Estimated by a model fitted to DFT

SiC, Mg in interstitial configuration, q = +2, 4H
functional: ML-estimated r2SCAN
activation energy for migration: 2.21 eV